Machine-learning estimates for real and hypothetical materials.

Q: What does ML-r²SCAN+rVV10 with HSE06 band edges give for a film of Ti(0001) on tetragonal zirconia-type ZrO2(101)?
A: The Schottky barrier Φ_n is 1.14 eV.